| compound | symmetry | case | theory | energy to exchange two nearby atoms [eV] |
|---|---|---|---|---|
| La2SmCaO | No. 123 | interchange of one Ca atom and one Sm atom, charge: 0 | ML-r2SCAN | 0.1 |
| lanthanum oxyfluoride | No. 166 | interchange of one F atom and one O atom, charge: 0 | ML-r2SCAN | 0.5 |
| CaSiTeO6 | P6322 | O and Te on each other's sites, charge: 0 | ML-r2SCAN | 11.4 |
| BaSn(SO4)2 | No. 147 | interchange of one Ba atom and one S atom, charge: 0 | ML-r2SCAN | 6.4 |
| La2MgSnGeRh | No. 12 | interchange of one Rh atom and one Sn atom, charge: 0 | ML-r2SCAN | 1.4 |
| Ba4Y2RuSbO12 | P1 | Ru and Sb on each other's sites, charge: 0 | ML-r2SCAN | 0.0 |
| SnV2O7 | No. 205 | interchange of one V atom and one Sn atom, charge: 0 | ML-r2SCAN | 2.2 |
| Sr2CaNb6O18 | Cm | Nb and O on each other's sites, charge: 0 | ML-r2SCAN | 6.7 |